Estimated by a model fitted to DFT

| compound | theory | remark | interfacial work of separation [J m⁻²] |
|---|---|---|---|
| film of P4/mmm TiAl(101) on Pnnm RuSb2(101) | surrogate r2SCAN+rVV10 | this method failed a lab check: work of separation | 2.73 |
| film of P42/ncm AuBr(001) on I-42d MgSiAs2(101) | surrogate r2SCAN+rVV10 | - | 0.29 |
| Fm-3m HoS(100) on P4/nmm BiOI(001) | surrogate r2SCAN+rVV10 | this method failed a lab check: work of separation | 0.9 |
| film of Fd-3m LiGa(110) on R32 Ni3Se2(10-11) | surrogate r2SCAN+rVV10 | - | 1.23 |
| film of P4/mmm CoPt(101) on I41/amd NbBO4(110) | surrogate r2SCAN+rVV10 | this method failed a lab check: work of separation | 1.39 |
| film of P42/mnm RuO2(110) on 6H SiC(10-10) | surrogate r2SCAN+rVV10 | this method failed a lab check: work of separation | 3.05 |
| film of Pm-3m LiTl(110) on P6/mmm NdGa2(10-11) | surrogate r2SCAN+rVV10 | - | 1.48 |
| film of R-3m Ti5Al2C3(0001) on P63/mmc Zr(10-11) | surrogate r2SCAN+rVV10 | - | 3.61 |
| film of Pm-3m Sr3SnO(110) on F-43m InAs(110) | surrogate r2SCAN+rVV10 | this method failed a lab check: work of separation | 0.9 |
| film of P4/mmm CoPt(001) on Pnma SrRuO3(100) | surrogate r2SCAN+rVV10 | - | 2.56 |
| Ti-terminated 312 MAX-structured Ti3SiC2(0001) with an Au(001) overlayer | surrogate r2SCAN+rVV10 | this method has passed no lab check, and failed one on pairs that react | 4.57 |
| wolframite-structured ZnWO4(010) with an Ag(111) overlayer | surrogate r2SCAN+rVV10 | this method failed a lab check: a work of adhesion's change between two substrates | 0.62 |
| film of P63/mmc Ho(0001) on P63mc InN(0001)A | surrogate r2SCAN+rVV10 | this method failed a lab check: work of separation | 3.64 |
| R-3m Ti8C5(0001) on P42/nmc HfO2(101) | surrogate r2SCAN+rVV10 | this method failed a lab check: work of separation | 3.53 |
| film of Pnma NiSi(001) on P-3m1 ZrS2(0001) | surrogate r2SCAN+rVV10 | this method failed a lab check: work of separation | 0.88 |
| film of Fm-3m Ir(111) on I-42d CdSnAs2(110) | surrogate r2SCAN+rVV10 | this method failed a lab check: work of separation | 2.68 |
| film of P63/mmc Ti(10-11) on Pm-3m Cu3Au(100) | surrogate r2SCAN+rVV10 | - | 4.17 |
| film of P63/mmc Ru(10-11) on P4/mbm Hf3Si2(110) | surrogate r2SCAN+rVV10 | - | 5.97 |
| film of Pm-3m TmMg(100) on Im-3m V(110) | surrogate r2SCAN+rVV10 | - | 3.03 |
| film of P21/c HfO2(10-1) on P-3m1 MgAl2C2(10-11) | surrogate r2SCAN+rVV10 | - | 1.77 |
| film of Cmcm ZrTe5(010) on P63/mmc Be(0001) | surrogate r2SCAN+rVV10 | - | 0.31 |
| Al2O3(11−20) (corundum type) with a Ce(001) overlayer | surrogate r2SCAN+rVV10 | this method failed a lab check: a work of adhesion's change between two substrates | 1.84 |
| film of Cmcm BaPd(111) on P63/mmc VP(10-10) | surrogate r2SCAN+rVV10 | - | 1.65 |
| F-43m AlAs(110) on Pm-3m KMgF3(100) | surrogate r2SCAN+rVV10 | - | 0.51 |
| film of Fm-3m TaN(100) on F-43m CdTe(100) | surrogate r2SCAN+rVV10 | this method failed a lab check: work of separation | 0.73 |
| Fd-3m MgCu2(100) on Immm K2PtS2(001) | surrogate r2SCAN+rVV10 | this method failed a lab check: work of separation | 0.92 |
| film of P21/m TiS3(001) on Pnma Sr3SiO(100) | surrogate r2SCAN+rVV10 | - | 1.35 |
| rock salt-structured NbN(001) with a Cd(0001) overlayer | surrogate r2SCAN+rVV10 | this method has passed no lab check, and failed one on pairs that react | 1.11 |
| film of P63/mmc Ti(10-10) on P-62m TaN(10-11) | surrogate r2SCAN+rVV10 | - | 4.97 |
| Cmcm Zr3AlN(021) on R-3m Ba2NF(0001) | surrogate r2SCAN+rVV10 | this method failed a lab check: work of separation | 1.37 |
| film of I41md NbAs(001) on R-3 ZnSnF6(11-20) | surrogate r2SCAN+rVV10 | this method failed a lab check: work of separation | 1.94 |
| Fm-3m Fe3Si(110) on P-3m1 Ni2In3(10-10) | surrogate r2SCAN+rVV10 | - | 2.74 |